| Compound | Space group | Functional | N(EF) [per eV per atom] |
|---|---|---|---|
| Ta2Nb2CuP3 | P-1 | ML-r2SCAN | 0.274 |
| Sc3PdRh2 | #65 | ML-r2SCAN | 0.546 |
| Y2RuAg | #225 | ML-r2SCAN | 0.544 |
| YNi12Al3 | #123 | ML-r2SCAN | 0.616 |
| Pr2Pd2Al | #15 | ML-r2SCAN | 0.662 |
| U3Ti2Ga2Sb8 | #140 | ML-r2SCAN | 0.499 |
| Th2RhPd5 | #55 | ML-r2SCAN | 0.285 |
| BaMo2 | I41/amd | ML-r2SCAN | 0.74 |
| Ga12Sn11Bi3Sb6 | F-43m | ML-r2SCAN | 0.194 |
| SrCa7Fe7Ni3 | Cc | ML-r2SCAN | 0.696 |
| La2YSnI3Br | #63 | ML-r²SCAN+rVV10 | 0.361 |
| BaMgPtAl | R3m | ML-r2SCAN | 0.558 |